Estimated by a model fitted to DFT

Q: What does ML-predicted r²SCAN+rVV10 give for Fd-3m TiW (110) [bcc (110)] grown on Pnma TiSi (210)?
A: The ideal work of separation (W_sep) is 3.8 J/m2.